Calculated results with some random noise added

monoclinic HfO2, nearest-neighbour pair of Ca occupying one Hf site and the Ta-on-Hf substitution / approximate HSE06 / -1/-2 charge-state transition energy above the VBM 5.03 eV
α-Al2O3, single Ge atom replacing Al in the first coordination shell of Ga at a site normally held by Al / approximate HSE06 (remark: some electrons of Ga_Al–Ge_Al(-3) may be the host's own) / transition level above valence band (-1/-3) 7.49 eV